- Sr4RhAu in Fmmm: ML-r2SCAN estimated energy band gap 0.0 eV
- O-terminated diamond(001)–Rh₂Si interface: ML-r2SCAN interfacial energy per unit area (γ_int) -1.1 J m-2